# Approximate values from a learned model for materials that may not exist

[ML-DFT-r2SCAN] hexagonal Ti (P6_3/mmc, No. 194), dilute Bi dopant: solution energy relative to the elemental solute = -0.36 eV
[ML-DFT-r2SCAN] tetragonal Co4 Ir1 Ta5 (P4/mmm, No. 123): plasma frequency = 4.27 eV
[ML-r2SCAN+U] tetragonal O8 Si2 Sr2 V1 (P4bm, No. 100) (remark: without LO-TO splitting): top zone-centre optical mode = 1106 cm^-1
[ML-r2SCAN+rVV10 with HSE06 band edges] Cmc2_1 bismuth metasilicate (100) on top of Pm-3m strontium titanate (100): valence band offset ΔEv (positive if lower in SrTiO3) = -0.13 eV
[ML-DFT-HSE06] orthorhombic Cd1 Cl4 K2 (Pbam, No. 55): estimated band gap = 5.10 eV
[ML-DFT-r2SCAN] cubic In3 W1 (Pm-3m, No. 221), (111) surface: surface energy per unit area = 0.47 J m⁻²
[ML-r2SCAN+rVV10 with HSE06 band edges] monoclinic P5 Si1 (Cm, No. 8), Se_P defect, under the most favorable growth conditions for the defect (remark: further charges may be stable): E_form (EF at midgap) = 0.97 eV
[ML-DFT-r2SCAN] trigonal Cu4 Ge1 Ni1 (P-3m1, No. 164), (01-14) surface: surface energy per unit area = 1.36 J m⁻²
[ML-HSE06 + SOC] In0.125Al0.5625Ga0.3125N/In0.125Al0.4375Ga0.4375N heterostructure (substrate: GaN(10−10)) (remark: this method failed a lab check): conduction band offset ΔEc (positive if lower in In0.125Al0.5625Ga0.3125N) = -0.12 eV
[ML-DFT-r2SCAN] orthorhombic Ba2 Ge1 Zn3 (Pmm2, No. 25): formation energy per atom = -0.38 eV/atom
[ML-DFT-HSE06] monoclinic As1 Cd2 P3 Si2 (C2, No. 5), Yb_Cd defect (remark: further charges may be stable): (+/0) defect level above the top of the valence band = 0.64 eV
[ML-r2SCAN+rVV10] P-3m1 tin diselenide (0001)/Fd-3m zinc aluminate (100) interface (remark: this method failed a lab check): W_sep = 0.52 J m⁻²
[ML-DFT-r2SCAN] HfVCAs (P63mc), (10-10) surface: work function = 4.16 eV
[ML-r2SCAN with HSE06 band edges] orthorhombic F2 Hg1 (Pbcn, No. 60), F_i defect (remark: further charges may be stable): (+/0) defect level above the top of the valence band = 0.91 eV
[ML-DFT-r2SCAN] Ba5Sr4Ca4 (Cm): estimated band gap = 0.00 eV
[ML-DFT-r2SCAN] hexagonal Be9 Mg2 N7 (P6_3/mmc, No. 194), neutral V_N defect, N-rich regime: ΔEf = 4.80 eV